# Values estimated by a neural network for real and hypothetical materials

When monoclinic Dy2Co2Si2C in C2/m is calculated with ML-DFT (r2SCAN), the Poisson ratio is 0.234. We ran ML-DFT (r2SCAN) on Zr2CuAl2 in C2/m and found that its Poisson ratio is 0.260. We ran ML-DFT (r2SCAN) on orthorhombic Sc3ZrP4 in Cmmm and found that its Poisson ratio is 0.219. When orthorhombic Sn3Te2S in Immm is calculated with ML-r2SCAN+rVV10, the Poisson ratio is 0.249. We ran ML-DFT (r2SCAN) on cubic Hf3Ni20Sn6 in Fm-3m and found that its Poisson ratio is 0.347. When hexagonal Hf3Zr4AlMoPt in P6/mmm is calculated with ML-DFT (r2SCAN), the Poisson ratio is 0.328. When Zr2Se5S in Pm is calculated with ML-r2SCAN+rVV10, the Poisson ratio is 0.247. When rhombohedral Ca2Ir4AlSn3 in R-3m is calculated with ML-DFT (r2SCAN), the Poisson ratio is 0.383.